# ML estimates for known or invented materials (not simulated directly)

At the ML-r2SCAN with HSE06 band edges level, the BeCu/Si (100) interface (remark: this method failed a lab check) shows an electron barrier of 0.50 eV. At the ML-r2SCAN with HSE06 band edges level, Gd3Si5 on AlN(10-10) (remark: this method failed a lab check; 4f levels left out) shows an electron barrier of 2.40 eV. According to ML-r2SCAN with HSE06 band edges, the HfRh3/InGaP2 (001) interface (remark: this method failed a lab check) has an electron barrier of 0.79 eV. At the ML-r2SCAN with HSE06 band edges level, TiPt3 on Si(001) (remark: this method failed a lab check) shows an electron barrier of 0.61 eV. At the ML-r2SCAN with HSE06 band edges level, the VRh3/AlAs (110) interface (remark: this method failed a lab check) shows an electron barrier of 0.87 eV. According to ML-r2SCAN with HSE06 band edges, the GdB2/Ge (110) interface (remark: this method failed a lab check; 4f levels left out) has an electron barrier of 0.53 eV. According to ML-r2SCAN with HSE06 band edges, ZrRu on GaN(0001) (remark: this method failed a lab check) has an electron barrier of 0.67 eV. At the ML-r2SCAN with HSE06 band edges level, the FeCo2Al/ZnSe (001) interface (remark: this method failed a lab check) shows an electron barrier of 1.21 eV. According to ML-r2SCAN with HSE06 band edges, YNi3 on Si(001), with segregated Sc (remark: this method failed a lab check) has an electron barrier of 0.28 eV. At the ML-r2SCAN with HSE06 band edges level, the Ti3AlC2/H-terminated diamond (110) interface (remark: this method failed a lab check) shows an electron barrier of 4.91 eV. At the ML-r2SCAN with HSE06 band edges level, ZrNi3 on Si(001) (remark: this method failed a lab check) shows an electron barrier of 0.40 eV. According to ML-r2SCAN with HSE06 band edges, the Pd5In3/ZnO (10-10) interface (remark: this method failed a lab check) has an electron barrier of 0.13 eV.